According to ML-r²SCAN, orthorhombic Ca4ZnNi4Ru3 (space group Pmmm, No. 47) has an interband ε2 at 5 eV of 4.50.

According to ML-r²SCAN, tetragonal YTmCrGe2 (space group P4mm, No. 99) has an interband ε2 at 5 eV of 9.0.

At the ML-r²SCAN+rVV10 level, tetragonal Mg2Ag3BiSb4 (space group P-4m2, No. 115) shows an interband ε2 at 5 eV of 5.74.

At the ML-r²SCAN level, monoclinic ScPt3Tl9 (space group C2/m, No. 12) shows an interband ε2 at 5 eV of 5.20.

At the ML-r²SCAN level, monoclinic Co16Ni24Pt5W10 (space group Cm, No. 8) shows an interband ε2 at 5 eV of 8.5.

At the ML-r²SCAN level, tetragonal V5W4Mn (space group P4/mmm, No. 123) shows an interband ε2 at 5 eV of 17.1.

According to ML-r²SCAN, Lu3Ti2Pd15S5 (space group C2/m) has an interband ε2 at 5 eV of 6.61.

At the ML-r²SCAN level, monoclinic Sc8RhCu2 (space group C2/m, No. 12) shows an interband ε2 at 5 eV of 6.22.

According to ML-r²SCAN, trigonal Ba2Ti4InSn (space group P-3m1, No. 164) has an interband ε2 at 5 eV of 5.50.

According to ML-r²SCAN, tetragonal WV2Mo (space group P4/mmm, No. 123) has an interband ε2 at 5 eV of 18.6.

At the ML-r²SCAN level, tetragonal Lu2RuAl (space group P4/mmm, No. 123) shows an interband ε2 at 5 eV of 8.17.

At the ML-r²SCAN level, orthorhombic Hf2AuGa3 (space group Fmmm, No. 69) shows an interband ε2 at 5 eV of 12.2.